Surrogate-model predictions

{"compound": "wurtzite BeO", "system": "first-neighbour pair formed by an extra H atom between lattice sites and C substituting for O", "method": "ML-estimated HSE06", "binding energy (positive if they attract) (C_O(-2) + H_i(+1) → C_O–H_i(-1)) [eV]": 5.06}
{"compound": "4H-SiC", "system": "In on C's site next to a vacancy of Si", "method": "ML-HSE06", "reaction energy gain for In_C(0) + v_Si(-1) → In_C–v_Si(-1) [eV]": 4.64}
{"compound": "monoclinic HfO2", "system": "complex of substitutional Na on the Hf sublattice and Zr on the Hf site", "method": "ML-predicted HSE06", "E_B (neutral) [eV]": 0}
{"compound": "β-Ga2O3", "system": "Be_Ga-Cl_i pair", "method": "ML-predicted HSE06", "binding energy associated with Be_Ga(0) + Cl_i(+1) → Be_Ga–Cl_i(+1) [eV]": 1.03}
{"compound": "zinc-blende GaP", "system": "F atom occupying a P site next to a Ta atom occupying a Ga site", "method": "surrogate HSE06", "binding energy (positive if they attract) (F_P(-1) + Ta_Ga(0) → F_P–Ta_Ga(-1)) [eV]": 1.36}
{"compound": "α-quartz SiO2", "system": "first-neighbour pair formed by the Na-on-Si substitution and substitutional F on the O site", "method": "estimated HSE06", "binding energy (positive if they attract) (F_O(+1) + Na_Si(0) → F_O–Na_Si(+1)) [eV]": 2.73}
{"compound": "α-Al2O3", "system": "interstitial C beside Ge substituting for Al", "method": "ML-estimated HSE06", "pair binding energy (Ge_Al(+1) + C_i(-2) → Ge_Al–C_i(-1)) [eV]": 2.04}
{"compound": "fluorite CaF2", "system": "substitutional Hf on the Ca site in the first coordination shell of substitutional As on the F site", "method": "ML-estimated HSE06", "fixed-charge binding energy (q = +5) [eV]": -1.16}